Machine-learning estimates, not calculations

Crystal, Space group, Case, Method, Remark, Result
4H-SiC, P63mc, single F atom replacing C adjacent to a single Ag atom replacing C, ML-predicted HSE06, shallow levels aren't counted, E(0/-1) − E_VBM 2.24 eV
MgO, Fm-3m, Lu_Mg-Cr_i pair, ML-estimated HSE06, shallow levels aren't counted, transition level for +2/+1 relative to the VBM 4.31 eV
zinc-blende CdTe, -, V_Te vacancy beside substitutional bromine on the tellurium sublattice, surrogate HSE06, shallow levels aren't counted, +3/+1 charge-state transition energy above the VBM 0.81 eV
zircon (ZrSiO4), -, complex of carbon replacing an oxygen atom and a vacancy on the silicon site, estimated HSE06, shallow levels aren't counted, thermodynamic charge transition level (+2/0) from the valence band 3.35 eV
diamond (C), -, nearest-neighbor pair of a nitrogen atom at an interstitial site and boron substituting for carbon, ML-predicted HSE06, shallow levels aren't counted, 0/-1 ionization level above the VBM 3.06 eV
wurtzite BeO, P63mc, Te at an O site next to a K atom at an interstitial site, estimated HSE06, shallow levels aren't counted, location of ε(-1/-3) above the valence band edge 9.48 eV
diamond-cubic Ge, Fd-3m, substitutional F on the Ge site adjacent to C substituting for Ge, ML-estimated HSE06, shallow levels aren't counted, ε(-1/-2) − E_V 0.72 eV
wurtzite AlN, P63mc, "Y on Al's site next to interstitial vanadium (V, which isn't a vacancy)", ML-estimated HSE06 hybrid DFT, shallow levels aren't counted, (0/+) thermodynamic transition level above the valence band edge 4.1 eV
polar orthorhombic HfO2, -, one W atom in place of a host Hf atom immediately neighbouring the Y-on-Hf substitution, surrogate HSE06, shallow levels aren't counted, "-1/-2 level, VBM-referenced 4.97 eV"
rutile SnO2, -, Al on Sn's site next to Hf on Sn's site, ML-predicted HSE06, shallow levels aren't counted, ε(0/-1) above the valence band maximum 0.87 eV
alpha-Al2O3, R-3c, nearest-neighbour configuration of the Cd_Al substitutional defect and Si at a site normally held by Al, ML-estimated HSE06, shallow levels aren't counted, transition level above valence band (-2/-4) 8.07 eV
silicon, -, Sb at a site normally held by Si in the first coordination shell of Pd occupying one Si site, estimated HSE06, shallow levels aren't counted, energy of the +1/0 transition above the valence band top 0.52 eV
rhombohedral LaAlO3, -, W-on-Al substitution paired with one H atom in an interstitial position at nearest-neighbour distance, surrogate HSE06, shallow levels aren't counted, ε(+3/+2) referenced to the valence band edge 3.15 eV
monoclinic ZrO2, -, complex of Te in place of one O atom and interstitial Ni, ML-predicted HSE06, shallow levels aren't counted, transition level above valence band (-1/-2) 5 eV
wurtzite GaN, P63mc, vacancy of N next to interstitial Cr, surrogate HSE06, shallow levels aren't counted, position of the +1/0 level above the VBM 2.51 eV
cubic ZnSe, -, nearest-neighbour pair of the Sc-on-Zn substitution and Cl at a site normally held by Se, estimated HSE06, shallow levels aren't counted, ε(+2/0) − E_V 2.2 eV
HfZrO4, Pc, "Mg_Zr-Co_i pair, an ordered alloy", ML-HSE06, shallow levels aren't counted, 0/-1 charge-state transition energy above the VBM 3.32 eV
zinc-blende InP, -, O-on-P substitution next to a vacant In site, surrogate HSE06, shallow levels aren't counted, transition level above valence band (0/-1) 0.43 eV
β-Ga2O3, -, nearest-neighbor pair of interstitial Mn and C substituting for O, ML-predicted HSE06, shallow levels aren't counted, location of ε(+5/+3) above the valence band edge 1.56 eV
hexagonal La2O3, -, first-neighbour pair formed by the Mn interstitial and one Ni atom in an interstitial position, ML-HSE06, shallow levels aren't counted, E(-1/-3) − E_VBM 5.12 eV
HfSiO4, I41/amd, substitutional Si on the Hf site and the Fe-on-Hf substitution on neighbouring sites, surrogate HSE06, shallow levels aren't counted, transition level above valence band (+2/+1) 0.37 eV
zinc-blende BAs, -, complex of an Al_B substitution and an As vacancy, ML-predicted HSE06, shallow levels aren't counted, 0/-1 charge-state transition energy above the VBM 1.19 eV
bulk hexagonal BN, -, interstitial K atom and B at a site normally held by N side by side, estimated HSE06, shallow levels aren't counted, +1/0 level relative to the VBM 2.09 eV
fluorite CaF2, -, As substituting for F and C on the Ca sublattice side by side, ML-estimated HSE06, shallow levels aren't counted, thermodynamic charge transition level (-4/-5) from the valence band 8.79 eV
ZB GaAs, -, vacancy of Ga next to interstitial F, surrogate HSE06, shallow levels aren't counted, energy of the 0/-1 transition above the valence band top 0.54 eV
low quartz (SiO2), -, first-neighbour pair formed by a single Be interstitial and one Zr atom in place of a host Si atom, ML-HSE06, shallow levels aren't counted, transition level for 0/-1 relative to the VBM 7.52 eV
wurtzite ZnO, -, I_O-Zn_i pair, ML-HSE06, shallow levels aren't counted, +2/+1 thermodynamic level (from VBM) 2.39 eV
alpha-quartz GeO2, P3121, complex of Ta occupying one Ge site and an extra N atom between lattice sites at nearest-neighbour separation, ML-HSE06, shallow levels aren't counted, transition level above valence band (+1/0) 2.33 eV
bixbyite In2O3, Ia-3, chromium atom at an interstitial site beside carbon replacing an oxygen atom, ML-HSE06, shallow levels aren't counted, location of ε(+4/+2) above the valence band edge 1.83 eV
InGaZnO4, P2/m, "Lu substituting for Ga immediately neighbouring the Mg_Ga substitutional defect, an ordered alloy", ML-estimated HSE06, shallow levels aren't counted, ε(+1/0) referenced to the valence band edge 0.15 eV
antiferrodistortive SrTiO3, -, complex of indium at a strontium site and rhenium on the strontium site, ML-HSE06, shallow levels aren't counted, 0/-1 thermodynamic level (from VBM) 3.38 eV
fluorite CeO2, -, nearest-neighbour configuration of F on the O sublattice and interstitial N, surrogate HSE06, shallow levels aren't counted, energy of the +2/0 transition above the valence band top 1.98 eV